Predictions of a model fitted to DFT for materials that may not exist:

When the copper (111)/zirconium trisulfide monolayer junction is calculated with ML-r2SCAN+rVV10 with HSE06 band edges (remark: this method failed a lab check), the n-SBH is 0.15 eV.